Values estimated by a neural network for real and hypothetical materials (not first-principles results)

We ran ML-r²SCAN on Ba15SrLu2CuO20 in Pc and found that its effective mass of electrons along the crystallographic c axis is 6.5 m_0.

When SnBa2Te2Cl2 in P-4m2 is calculated with ML-r²SCAN+rVV10, the effective mass of electrons along the crystallographic c axis is 2.72 m_0.

We ran ML-r²SCAN+rVV10 on Sn2Hf3GeO12 in Pbcn and found that its effective mass of electrons along the crystallographic c axis is 0.43 m_0.

When Fe2CaOS2 in Pmmn is calculated with ML-r²SCAN, the effective mass of electrons along the crystallographic c axis is 6.9 m_0.

When the lithium scandium hafnium sulfide Li3Sc3HfS8 in P-1 is calculated with ML-r²SCAN, the effective mass of electrons along the crystallographic c axis is 0.97 m_0.

We ran ML-r²SCAN+rVV10 on the silver cadmium iodide Ag2CdI4 in Pmn21 and found that its effective mass of electrons along the crystallographic c axis is 0.29 m_0.

When the cerium sulfide CeS2 in P63/mmc is calculated with ML-r²SCAN+rVV10, the effective mass of electrons along the crystallographic c axis is 23.7 m_0.

We ran ML-r²SCAN on the sodium vanadium fluoride NaVF6 in R-3 and found that its effective mass of electrons along the crystallographic c axis is 17.4 m_0.